Estimates for ideal, clean interfaces

At the surrogate r2SCAN+rVV10 level, Pbcn Mo2C(101) on P21/m TaSe3(10-1) shows an interface separation energy of 1.7 J m-2.
At the surrogate r2SCAN+rVV10 level, Cu₂ZnSnS₄(001) on top of InF₃(101̄4) shows an interface separation energy of 1 J m-2.